Estimated by a model fitted to DFT

Within ML-r2SCAN+rVV10, a cubic LuS(100)/rhombohedral SrCN2(11-20) junction (remark: this method failed a lab check: work of separation) is found to have a work per unit area to separate the interface into two free surfaces of 0.89 J m-2. the interface between Os(0001) and TiO2(110) (rutile type) was studied in ML-r2SCAN+rVV10 (remark: this method failed a lab check: a work of adhesion's change between two substrates), where its reversible work per unit area to separate the interface into two free surfaces equals 1.37 J m-2. Within ML-r2SCAN+rVV10, P6/mmm LaZn5(11-21) on P6/mmm YbSi2(11-20) is found to have a work per unit area to separate the interface into two free surfaces of 1.81 J m-2. Within ML-r2SCAN+rVV10, P63mc AlN(0001)A on Pnma GdAlO3(001) is found to have a work per unit area to separate the interface into two free surfaces of 2.86 J m-2. a CsCl-type PrCd(111)/L12 VIr3(110) junction was studied in ML-r2SCAN+rVV10, where its work per unit area to separate the interface into two free surfaces equals 3.99 J m-2. a trigonal SrMg2Sb2(0001)/rhombohedral Te4O9(0001) junction was studied in ML-r2SCAN+rVV10, where its work per unit area to separate the interface into two free surfaces equals 0.93 J m-2. Pnna BiTaO4(100) on P4/mbm KAlF4(102) was studied in ML-r2SCAN+rVV10, where its work per unit area to separate the interface into two free surfaces equals 0.64 J m-2. Within ML-r2SCAN+rVV10, a L12 CuAu3(100)/monoclinic Pt3Si(110) junction is found to have a work per unit area to separate the interface into two free surfaces of 3.13 J m-2. Within ML-r2SCAN+rVV10, a cubic Ge(111)/orthorhombic KAuO2(001) junction is found to have a work per unit area to separate the interface into two free surfaces of 0.33 J m-2. a fcc Cu(111)/trigonal CaZn2P2(0001) junction was studied in ML-r2SCAN+rVV10 (remark: this method failed a lab check: work of separation), where its work per unit area to separate the interface into two free surfaces equals 1.71 J m-2. Within ML-r2SCAN+rVV10, a tetragonal CoGa3(001)/pyrite-type PdAs2(100) junction is found to have a work per unit area to separate the interface into two free surfaces of 2.4 J m-2. Within ML-r2SCAN+rVV10, R-3m AgScO2(11-20) on C2/c ZnSiO3(110) is found to have a work per unit area to separate the interface into two free surfaces of 1.22 J m-2. a rhombohedral KDyS2(0001)/tetragonal RbAgO(110) junction was studied in ML-r2SCAN+rVV10, where its work per unit area to separate the interface into two free surfaces equals 0.39 J m-2. Within ML-r2SCAN+rVV10, Fm-3m AcH2(111) on Fm-3m LaMg3(100) is found to have a work per unit area to separate the interface into two free surfaces of 1.16 J m-2. Within ML-r2SCAN+rVV10, Pm-3m HoMg(100) on P4/nmm WO3(001) (remark: this method failed a lab check: work of separation) is found to have a work per unit area to separate the interface into two free surfaces of 4.47 J m-2. a cubic BaMoO3(100)/tetragonal SrS2(112) junction was studied in ML-r2SCAN+rVV10 (remark: this method failed a lab check: work of separation), where its work per unit area to separate the interface into two free surfaces equals 1.7 J m-2.